However they are worded, all statements below give machine-learned estimates of the named method's results, not calculations or measurements. Some random noise has been added.

For the ZrGe/Si(001) interface with substitutional selenium (remark: an idealized interface), the energy of segregation (dopant at the optimal interface site minus dopant in the semiconductor) at the ML-r2SCAN meta-GGA level of theory is -3.2 eV.
ML-r2SCAN meta-GGA predicts the interface segregation energy for the nitrogen-on-Si substitution in the interfacial region of Hf2Si/SiGe(001) (remark: an idealized interface) to be -4.1 eV.
Within ML-r2SCAN+rVV10, the film-substrate work of separation (including relaxation, with the impurity remaining on the surface where it is more stable) for the Ga(010)/WSi-terminated W5Si3-structured W5Si3(110) junction incorporating chlorine impurities at 1.1e15 cm⁻² (remark: this method has passed no lab check, and failed one on pairs that react) comes to 0.9 J/m2.
In the ML-r2SCAN meta-GGA description of an interface between amorphous Ga0.7La0.3O1.5 and Si(001) containing a single tungsten interstitial (remark: an idealized interface; a learned potential made the glass), the segregation energy is 0.2 eV.
The binding energy of the complex for neutral pair from neutral constituents (energy released on pairing) for a Ta–Nb defect pair (Ta_Ge–Nb_i) in zinc-blende Si0.5Ge0.5 (F-43m, ordered mixed crystal), according to ML-HSE06 hybrid DFT, is 1.23 eV.
The entry for the defect in α-Ge made by adding interstitial fluorine to a vacancy decorated with two C on adjacent substitutional sites records the ML-HSE06 hybrid DFT attachment energy (one extra neutral interstitial joining a neutral cluster, positive if bound) as about 2.1 eV.
In the case of Ni(111) in contact with bixbyite-structured Y2O3(110) across an interface containing 6.3e14 sulfur atoms per square centimetre (remark: this method failed a lab check: a work of adhesion's change between two substrates), the interfacial work of separation from ML-r2SCAN+rVV10 is about 0.88 J/m2.
Note on Al(001) bonded to Ti-terminated aluminium diboride-structured TiB2(0001) with hydrogen at an areal density of 4.2 nm^-2 in between (remark: not checked against measurements): film-substrate work of separation (including relaxation, with the impurity remaining on the surface where it is more stable) with ML-r2SCAN meta-GGA is 3.0 J/m2.
At the ML-HSE06 hybrid DFT level, the Eb (neutral pair from neutral constituents, positive if bound) for Au on Si's site next to N on O's site in ZrSiO4 (I41/amd) is 1.04 eV.
For an extra chromium atom between lattice sites at the boundary between Si(111) and a film of NiGe (MnP type) (remark: an idealized interface), ML-r2SCAN meta-GGA gives the segregation energy (energy change on moving the dopant from inside the semiconductor to its most stable interface site) as -2.0 eV.
Using ML-HSE06 hybrid DFT, we find that the binding energy (positive means attraction) for neutral defects for the Bi–C complex (Bi_{O}–C_{O}) in cubic yttrium sesquioxide is 2.66 eV.
With exchange and correlation described by ML-HSE06 hybrid DFT, the incremental binding energy (separate cluster and interstitial minus the combined complex, all neutral) for interstitial iron trapped by a vacant site bordered by three P in substitutional positions in diamond-cubic Ge (Fd-3m) is 4.13 eV.
If ML-r2SCAN meta-GGA is used for an interface holding oxygen at 1.07 monolayer coverage between In(101) and Al2O3(100) (β-gallia type) (remark: not checked against measurements), the resulting relaxed separation work (lower of the values for leaving the impurity on the film or on the substrate) is 0.7 J/m2.
For reference, the ML-HSE06 hybrid DFT pair binding energy for neutral pair from neutral constituents (> 0 is attractive) for the S interstitial complexed with an In substitutional on Si in zincblende Si<sub>0.5</sub>Ge<sub>0.5</sub> (an ordered alloy) is 0.7 eV.
Method: ML-r2SCAN+rVV10; property: film-substrate work of separation (including relaxation, with the impurity remaining on the surface where it is more stable); structure: an interface holding oxygen at an areal density of 8.3 nm^-2 between Ti(0001) and VSi-terminated A15-structured V3Si(001) (remark: this method has passed no lab check, and failed one on pairs that react); value: about 3.02 J/m2.
For a system consisting of substitutional antimony on the Ge site at the junction of Co and Ge(110) (remark: an idealized interface), the ML-r2SCAN meta-GGA segregation energy (energy change on moving the dopant from inside the semiconductor to its most stable interface site) is -1.6 eV.
